Surrogate-model predictions

Formula	Symmetry	Case	Theory	Result
3C-SiC	-	C vacancy next to a Li atom at an interstitial site	surrogate HSE06	fixed-charge binding energy (q = +1) 1.06 eV
diamond cubic Si	Fd-3m	nearest-neighbor pair of a Mn interstitial and Ge on the Si site	surrogate HSE06	binding energy (positive if they attract) (between neutral defects) 0.02 eV
monoclinic HfO2	P21/c	complex of Be replacing a Hf atom and a Ti atom occupying a Hf site	ML-predicted HSE06	binding energy of the pair in charge state -3 -0.2 eV
α-quartz SiO2	P3221	C_O-V_Si complex	surrogate HSE06	Fermi-level-dependent binding energy at the conduction band's bottom -3.27 eV
wurtzite AlN	P63mc	substitutional P on the N sublattice paired with a vacant N site	ML-predicted HSE06	Fermi-level-dependent binding energy at the valence band's top -0.97 eV
zinc-blende GaAs	F-43m	Mo_Ga-Co_i complex	ML-estimated HSE06	neutral complex dissociation energy 0.85 eV